Learned estimates of DFT results for materials that may not exist:

ML-r2SCAN+rVV10 run on monoclinic GaLaSe2 in Pm finished: estimated band gap = 0.71 eV
ML-r2SCAN with HSE06 band edges run on monoclinic Zr3Ca2O8 in C2/m, La-for-Ca substitution (remark: further charges may be stable) finished: transition level above valence band (+1/0) = 4.95 eV
ML-DFT (r2SCAN) run on amorphous Sn44In43W8Co5 oxide (remark: a learned potential made the glass) finished: static dielectric constant = 15.8
ML-DFT (r2SCAN) run on (112) tetragonal WRhSr2O6 surface in I4/m finished: work function = 4.49 eV
an ML model of the bands' velocities (r2SCAN, with PBEsol's spin-orbit correction) run on MgIr8Ga7 in P63/mmc finished: plasma energy in r2SCAN = 4.27 eV
ML-DFT (r2SCAN) run on monoclinic AlIn2PS3 in Cm (remark: without LO-TO splitting) finished: top optical phonon = 491 cm-1
ML-DFT (r2SCAN) run on trigonal La6AgB3Se14 in P3, neutral vacant Se site, under selenium-rich conditions finished: defect formation energy = 2.69 eV
an ML model of a dielectric-dependent hybrid + SOC run on LaScO3/La0.5Y0.5Al0.25Sc0.75O3 heterostructure, (001) orientation, at the in-plane lattice constant of LaGaO3 (remark: this method failed a lab check) finished: electron barrier from the first layer into the second = 0.19 eV
ML-DFT (r2SCAN) run on Ba4Y4Sb6Mo2O31 in I23 finished: shear modulus = 47.5 GPa
ML-r2SCAN+rVV10 run on Mo2N (001)/TiSb2 (110) interface (remark: this method failed a lab check) finished: work of separation = 2.53 J/m²
ML-DFT (r2SCAN) run on orthorhombic ScBiSr2O5 in Cmc21 finished: mean electron mass = 0.86 m_e
ML-DFT (r2SCAN) run on tetragonal BiGa4AgRh2Ni3 in P4/nmm finished: plasma frequency = 4.40 eV